Properties predicted by machine learning for materials that may not exist:

* V₂Sb₈Se₁₂S [R3̄m]: ML-r2SCAN+rVV10 Drude plasma energy ħΩ_p 0.34 eV
* non-crystalline Si₀.₇₁Zr₀.₂₉ON₀.₆₆₇: ML-r2SCAN+rVV10 (remark: a learned potential made the glass) Young's modulus of elasticity 130 GPa